A fitted model's guesses for possibly hypothetical materials.

Crystal, Space group, Method, Remark, Result
Pb₃BiTe₄, Pm3̄m, ML-r2SCAN+rVV10, -, estimated energy gap 0.00 eV
amorphous Al₀.₈₃Hf₀.₁₇Ox, -, ML-r2SCAN+rVV10, a learned potential made the glass, density 4.59 g/cm^3